Surrogate-model predictions for real and hypothetical materials (not first-principles results).

- melt-quenched amorphous Se-Te-Sn-Ag (33 at.% Te, 24 at.% Sn and 7 at.% Ag, balance Se): ML-r2SCAN+rVV10 (remark: a learned potential made the glass) density 5.7 g/cm³
- In0.0625Ga0.9375P0.5625Sb0.4375/CdxMg1−xS (x = 0.5625) heterojunction grown on GaAs(001): ML-HSE06 + SOC (remark: this method failed a lab check) hole barrier from the first layer into the second 2.1 eV
- FeSi2 (Cmce), point defect H_i, in the growth that favours it most: ML-r2SCAN with HSE06 band edges (remark: further charges may be stable) formation energy with Fermi level in mid gap 1.5 eV
- Co3Se4 (P6_3/m): ML-DFT (r2SCAN) mean linear thermal expansion at 300 K 12 ppm/K
- Bi14MoO24 (P1): ML-DFT (r2SCAN) hole mass 8 m_e
- La12OCl34 (Pm): ML-hybrid DFT (HSE06) predicted band gap 5.4 eV
- a-Fe-Co-Ni-Nb (25 at.% Co, 24 at.% Ni and 11 at.% Nb, balance Fe): ML-DFT (r2SCAN) (remark: a learned potential made the glass; the modulus is about 15% above a fully relaxed glass's) Young's modulus 147 GPa
- RbNdH16C14O13 (Pc): ML-hybrid DFT (HSE06) (remark: 4f levels left out) predicted band gap 4.2 eV
- melt-quenched amorphous As-Sb-Ge-S (16 at.% Sb, 16 at.% Ge and 6 at.% S, balance As): ML-r2SCAN+D3 (remark: a learned potential made the glass) formation energy 0.0 eV/atom
- Ba9ZnCdSn6Sb16 (R3): ML-r2SCAN+rVV10 mean electron mass 0.6 electron masses
- NaYGaSbO6 (Pc), point defect Ga_Y: ML-r2SCAN with HSE06 band edges (remark: further charges may be stable) transition level above valence band (+1/0) 0.9 eV
- MgGa2Te4 (I4/m), temperature: 300: ML-r2SCAN+rVV10 mean lattice thermal conductivity with one isotope of each element at 300 K by the Boltzmann equation in r2SCAN 3 W/(m K)
- HfV2O5 (Cc), at 300 K: ML-r2SCAN+U isotopically pure lattice thermal conductivity 9 W/(m K)
- Sc4Pd2AgZn (R-3m): ML-DFT (r2SCAN) energy of formation -0.6 eV per atom
- Ga3Ru3Rh14 (C222): ML-r2SCAN, from the Fermi surface mean plasma frequency 3.8 eV
- ZnSn2O5 (Cmcm), point defect H_i, in the growth that favours it most: ML-r2SCAN with HSE06 band edges (remark: further charges may be stable) formation energy with Fermi level in mid gap -0.6 eV